Estimated by a model fitted to DFT

* CdUO$_{4}$(010) covered by YB$_{2}$(10-11): ML-estimated r2SCAN+rVV10 (remark: this method failed a lab check: work of separation) separation work 2.25 J/m^2
* Pt$_{2}$Si(100) covered by Th(110): ML-estimated r2SCAN+rVV10 separation work 3.89 J/m^2
* Fm-3m Li3Sb(111) on P3121 GaPO4(0001): ML-estimated r2SCAN+rVV10 separation work 2.61 J/m^2
* Zr$_{2}$InN(10-10) covered by Mo$_{3}$Ge(100): ML-estimated r2SCAN+rVV10 separation work 2.64 J/m^2
* CoSn(10-10) covered by TaMoN(001): ML-estimated r2SCAN+rVV10 separation work 1.9 J/m^2
* Pt(100) covered by TmAu(110): ML-estimated r2SCAN+rVV10 separation work 4.56 J/m^2
* CdSnAs$_{2}$(101) covered by TaB(010): ML-estimated r2SCAN+rVV10 (remark: this method failed a lab check: work of separation) separation work 3.05 J/m^2
* CdSnAs$_{2}$(100) covered by Sb$_{2}$Se$_{3}$(100): ML-estimated r2SCAN+rVV10 separation work 0.45 J/m^2
* NiSi$_{2}$(111) covered by ZrGe(110): ML-estimated r2SCAN+rVV10 separation work 2.06 J/m^2
* Al(111)/VC(110) (rock salt type) interface: ML-estimated r2SCAN+rVV10 (remark: this method has passed no lab check, and failed one on pairs that react) ideal work of separation (W$_{sep}$) 3.64 J/m^2
* Sr(111)/NbN(110) (rock salt type) interface: ML-estimated r2SCAN+rVV10 (remark: this method has passed no lab check, and failed one on pairs that react) ideal work of separation (W$_{sep}$) 2.41 J/m^2
* Ti$_{5}$Al$_{2}$C$_{3}$(0001) covered by Co$_{2}$B(211): ML-estimated r2SCAN+rVV10 separation work 5.27 J/m^2
* Bi$_{2}$Te$_{3}$(0001) covered by ThS$_{2}$(001): ML-estimated r2SCAN+rVV10 separation work 0.48 J/m^2
* Pt$_{2}$Si(101) covered by PaIr$_{3}$(110): ML-estimated r2SCAN+rVV10 separation work 3.45 J/m^2
* TiN(100) covered by Pr(0001): ML-estimated r2SCAN+rVV10 separation work 1.8 J/m^2
* rhombohedral Ga$_{2}$O$_{3}$(01-12) covered by PdHg(101): ML-estimated r2SCAN+rVV10 (remark: this method failed a lab check: work of separation) separation work 0.97 J/m^2
* Pd(111) covered by SrNb$_{4}$O$_{6}$(001): ML-estimated r2SCAN+rVV10 separation work 2.07 J/m^2
* Pd(111)/NaCl(001) (rock salt type) interface: ML-estimated r2SCAN+rVV10 (remark: this method failed a lab check: a work of adhesion's change between two substrates) ideal work of separation (W$_{sep}$) 0.59 J/m^2
* Pm-3m Ni3Si(110) on Pm-3m MgAg(110): ML-estimated r2SCAN+rVV10 separation work 3.38 J/m^2
* RbSmO$_{2}$(10-14) covered by Rh(100): ML-estimated r2SCAN+rVV10 (remark: this method failed a lab check: work of separation) separation work 1.33 J/m^2
* R-3 BiI3(0001) on Pmn21 Cu2CdSiS4(010): ML-estimated r2SCAN+rVV10 separation work 0.24 J/m^2
* trigonal GeO$_{2}$(10-10) covered by BeTe(110): ML-estimated r2SCAN+rVV10 separation work 1.88 J/m^2
* BaCl$_{2}$(100) covered by Cr$_{2}$AlC(0001): ML-estimated r2SCAN+rVV10 (remark: this method failed a lab check: work of separation) separation work 0.71 J/m^2
* P4/mmm FePt(101) on I4/mcm Zr2Si(001): ML-estimated r2SCAN+rVV10 separation work 4.04 J/m^2